{"compound": "GeO2(0001) (quartz structure)/CoAl(110) interface", "method": "ML-r²SCAN+rVV10 with HSE06 band edges", "n-type Schottky barrier height [eV]": 0.66}
{"compound": "Pt3Sn(111) on CaF2(111) (fluorite structure)", "method": "ML-r²SCAN+rVV10 with HSE06 band edges", "n-type Schottky barrier height [eV]": 4.41}
{"compound": "Cu3Au(111) on ZnAl2O4(001) (spinel structure)", "method": "ML-r²SCAN+rVV10 with HSE06 band edges", "n-type Schottky barrier height [eV]": 2.74}
{"compound": "KCl(110) (rock salt structure)/Ti(0001) interface", "method": "ML-r²SCAN+rVV10 with HSE06 band edges", "n-type Schottky barrier height [eV]": 1.15}
{"compound": "Ru(0001) on CaCO3(10−14) (calcite structure)", "method": "ML-r²SCAN+rVV10 with HSE06 band edges", "n-type Schottky barrier height [eV]": 3.59}
{"compound": "Mg-terminated KMgF3(001) (cubic perovskite structure)/TiN(001) interface", "method": "ML-r²SCAN+rVV10 with HSE06 band edges", "n-type Schottky barrier height [eV]": 2.86}
{"compound": "Pb(001) on Li2SiO3(100) (lithium metasilicate structure)", "method": "ML-r²SCAN+rVV10 with HSE06 band edges", "n-type Schottky barrier height [eV]": 3.68}
{"compound": "BaO-terminated BaZrO3(001) (cubic perovskite structure)/CuZn(110) interface", "method": "ML-r²SCAN+rVV10 with HSE06 band edges", "n-type Schottky barrier height [eV]": 1.88}
{"compound": "LaInO3(010) (orthorhombic perovskite structure)/AgMg(110) interface", "method": "ML-r²SCAN+rVV10 with HSE06 band edges", "n-type Schottky barrier height [eV]": 1.45}
{"compound": "SiC(10−10) (4H structure)/Ga(010) interface", "method": "ML-r²SCAN+rVV10 with HSE06 band edges", "n-type Schottky barrier height [eV]": 1.64}
{"compound": "Pb-terminated PbTiO3(100) (tetragonal perovskite structure)/Hf(0001) interface", "method": "ML-r²SCAN+rVV10 with HSE06 band edges", "n-type Schottky barrier height [eV]": 0.53}
{"compound": "Hf-terminated SrHfO3(010) (orthorhombic perovskite structure)/Fe(110) interface", "method": "ML-r²SCAN+rVV10 with HSE06 band edges", "n-type Schottky barrier height [eV]": 2.28}
{"compound": "YAlO3(010) (orthorhombic perovskite structure)/Ga(010) interface", "method": "ML-r²SCAN+rVV10 with HSE06 band edges", "n-type Schottky barrier height [eV]": 3.59}
{"compound": "Si3N4(10−10) (α-silicon nitride structure)/Cu(111) interface", "method": "ML-r²SCAN+rVV10 with HSE06 band edges", "n-type Schottky barrier height [eV]": 4.12}
{"compound": "AlF3(11−20) (rhombohedral trifluoride structure)/Cu(001) interface", "method": "ML-r²SCAN+rVV10 with HSE06 band edges", "n-type Schottky barrier height [eV]": 1.65}
{"compound": "Si3N4(10−10) (β-silicon nitride structure)/Re(0001) interface", "method": "ML-r²SCAN+rVV10 with HSE06 band edges", "n-type Schottky barrier height [eV]": 3.51}